Compound	Symmetry	Functional	Interband ε_2 at 1.25 eV
Y4SiSSe2	P2/m	ML-r²SCAN+rVV10	3.6
Sr2Ni4InGe3	P-4m2	ML-r2SCAN	21